the BiGd7O12 (110) surface [#2] (from the bulk band edges) was studied in ML-HSE06, where its ionization energy equals 5.05 eV.